- Br₆CeRb₃ (P2₁/c, No. 14): ML-r2SCAN+U largest spin moment within a sphere 1.15 μB
- CsCoI3 (C2/c): ML-r2SCAN+U+rVV10 largest spin moment within a sphere 2.64 μB
- MnO₆Sr₂Zr (I4/m, No. 87): ML-r2SCAN+U largest spin moment within a sphere 2.57 μB
- MnRu5Al6 (Immm): ML-r²SCAN largest spin moment within a sphere 3.55 μB